ML-r2SCAN+rVV10 gives Ge0.91B0.09O0.25N1.14 glass (remark: a learned potential made the glass) a ΔEf of -0.6 eV/atom.

ML-r2SCAN with HSE06 band edges predicts that the vanadium diboride/aluminum phosphide (001) contact (remark: this method failed a lab check) has an electron Schottky barrier of 0.6 eV.